Estimates, from a fitted model

# ML-estimated lattice parameter a [nm]; ML-estimated Young's modulus [gigapascals]; ML-estimated bulk modulus [GPa]
cubic Ca2.51Tm1.49Bi3 (I-43d) = 0.816 66 46.4
Ni8BAu4 (Fd-3m) = 0.779 170 196
cubic Pr(CrSb3)4 (Im-3) = 0.982 100 74
LiYW3O8 (P3m1) = 0.5820 190 159
NdPd2Se2 (I4/mmm) = 0.4811 79 92
rhombohedral Sr2AlBrN2 (R-3m) = 0.4144 80 63
hexagonal CaFeNi4 (P6/mmm) = 0.5437 150 125
cubic NiSb0.8As0.2Se (P2_13) = 0.634 130 94